Estimated by a model fitted to DFT

crystal  space group  system  method  remark  result
cubic indium oxide  -  pair made of a fluorine interstitial defect and a vanadium interstitial defect  ML-estimated HSE06 hybrid DFT  -  E_b for n-type limit, E_F = E_c (positive means attraction) 0.8 eV
alpha-quartz GeO2  P3121  Ca on Ge's site next to Sr on Ge's site  ML-estimated HSE06 hybrid DFT  shallow levels aren't counted  transition level ε(2-/3-) measured down from the CBM 1.51 eV
Si (silicon)  -  Be(i)–Fe(i)  ML-HSE06 hybrid DFT  -  E_b for p-type limit, E_F = E_v (positive means attraction) -0.32 eV
zircon-type hafnium silicate  -  Al(Si)–Ge(Si)  estimated HSE06 hybrid DFT  -  E_b for Al(Si)^{0} + Ge(Si)^{+} -> (Al(Si)–Ge(Si))^{+} (positive means attraction) 0.18 eV
hexagonal boron nitride  -  N(B)–V(B)  ML-HSE06 hybrid DFT  -  E_b for N(B)^{0} + V(B)^{2-} -> (N(B)–V(B))^{2-} (positive means attraction) 1.52 eV
α-alumina  -  F(O)–Li(Al)  estimated HSE06 hybrid DFT  -  E_b for F(O)^{+} + Li(Al)^{+} -> (F(O)–Li(Al))^{2+} (positive means attraction) 0.37 eV
4H-SiC  P63mc  Al on Si's site next to Pd on C's site  estimated HSE06 hybrid DFT  shallow levels aren't counted  transition level ε(2+/+) measured from the VBM 0.34 eV
zinc-blende GeSi  -  Sc(Ge)–Se(Ge), ordered alloy  ML-estimated HSE06 hybrid DFT  -  E_b for neutral pair from neutral constituents (positive means attraction) 1.36 eV
hexagonal lanthanum oxide  -  Re(La)–Y(La)  ML-estimated HSE06 hybrid DFT  shallow levels aren't counted  transition level ε(2-/3-) measured from the VBM 4.98 eV
zinc-blende ZnS  F-43m  As on S's site next to As on S's site  ML-HSE06 hybrid DFT  shallow levels aren't counted  transition level ε(+/0) measured from the VBM 0.53 eV
CdTe (cadmium telluride)  -  N(i) diffusion, 1+ charge state  surrogate r2SCAN meta-GGA  -  migration barrier 0.86 eV
monoclinic hafnium oxide  -  As(Hf)–Nb(Hf)  surrogate HSE06 hybrid DFT  -  E_b for As(Hf)^{3-} + Nb(Hf)^{-} -> (As(Hf)–Nb(Hf))^{4-} (positive means attraction) -0.27 eV
zircon-type ZrSiO4  -  Be(Si)–Ga(Zr)  ML-estimated HSE06 hybrid DFT  -  E_b for Be(Si)^{0} + Ga(Zr)^{-} -> (Be(Si)–Ga(Zr))^{-} (positive means attraction) 0.72 eV
AlN (aluminum nitride)  -  Be(Al)–Ta(Al)  ML-predicted HSE06 hybrid DFT  -  E_b for Be(Al)^{-} + Ta(Al)^{0} -> (Be(Al)–Ta(Al))^{-} (positive means attraction) 0.22 eV
monoclinic ZrO2  P21/c  Ca on Zr's site next to Zn on Zr's site  ML-predicted HSE06 hybrid DFT  -  E_b for Ca(Zr)^{0} + Zn(Zr)^{2-} -> (Ca(Zr)–Zn(Zr))^{2-} (positive means attraction) 1.14 eV
AlAs (aluminum arsenide)  -  P(As)–V(Al)  estimated HSE06 hybrid DFT  -  E_b for P(As)^{0} + V(Al)^{-} -> (P(As)–V(Al))^{-} (positive means attraction) 0.38 eV
ZnSe  F-43m  Ge migration by the interstitial mechanism, zinc-blende, charge +2  ML-r2SCAN meta-GGA  -  migration barrier 0.81 eV
bcc tantalum  Im-3m  vacancy-assisted diffusion of substitutional gallium on tantalum sites  estimated r2SCAN meta-GGA  -  migration barrier 0.95 eV
2H-molybdenum disulfide  -  As(S)–Hf(Mo)  ML-estimated HSE06 hybrid DFT  shallow levels aren't counted  transition level ε(-/2-) measured from the VBM 0.92 eV
alpha-quartz silica  P3_221  pair made of nitrogen at the oxygen position and a vanadium interstitial defect  ML-HSE06 hybrid DFT  -  E_b for neutral pair from neutral constituents (positive means attraction) 3.9 eV
monoclinic InGaZnO4 (IGZO)  P2/m  Hf(Zn)–Co(i), ordered alloy  ML-estimated HSE06 hybrid DFT  shallow levels aren't counted  transition level ε(4+/3+) measured from the VBM 1.27 eV
ZnTe  F-43m  N on Te's site next to interstitial Te  estimated HSE06 hybrid DFT  -  E_b for N(Te)^{-} + Te(i)^{0} -> (N(Te)–Te(i))^{-} (positive means attraction) 0.59 eV
C  Fd-3m  Ru on C's site next to Ti on C's site  ML-predicted HSE06 hybrid DFT  shallow levels aren't counted  transition level ε(+/0) measured down from the CBM 2.06 eV
anatase titanium dioxide  -  C(O)–Sc(Ti)  ML-predicted HSE06 hybrid DFT  shallow levels aren't counted  transition level ε(0/3-) measured from the VBM 3.46 eV
sinoite (disilicon dinitride oxide)  -  Ge(Si)–Zr(Si)  ML-estimated HSE06 hybrid DFT  shallow levels aren't counted  transition level ε(0/2-) measured from the VBM 4.97 eV
beta-gallium oxide  -  C(Ga)–Zr(Ga)  surrogate HSE06 hybrid DFT  -  E_b for neutral pair from neutral constituents (positive means attraction) 0.48 eV
rhombohedral lanthanum aluminate  R-3c  C(O)–K(Al)  estimated HSE06 hybrid DFT  shallow levels aren't counted  transition level ε(2+/0) measured from the VBM 2.98 eV
InP (indium phosphide)  -  As(In)–Mn(i)  ML-estimated HSE06 hybrid DFT  shallow levels aren't counted  transition level ε(+/0) measured from the VBM 1.15 eV
orthorhombic yttrium fluoride  Pnma  Sb(i) diffusion, 3+ charge state  estimated HSE06 hybrid DFT  -  migration barrier 1.68 eV
CuAu-I ordered InGaAs2  P-4m2  Ca on Ga's site next to Ti on Ga's site, an ordered alloy  ML-HSE06 hybrid DFT  -  E_b for n-type limit, E_F = E_c (positive means attraction) 0.31 eV
monoclinic HfZrO4 (HZO)  Pc  B(Hf)–Mg(Hf), ordered alloy  surrogate HSE06 hybrid DFT  -  E_b for neutral pair from neutral constituents (positive means attraction) 1.63 eV
GaAs (gallium arsenide)  -  pair made of tin at the gallium position and a vanadium interstitial defect  surrogate HSE06 hybrid DFT  -  E_b for Sn(Ga)^{+} + vanadium(i)^{+} -> (Sn(Ga)–vanadium(i))^{2+} (positive means attraction) -0.24 eV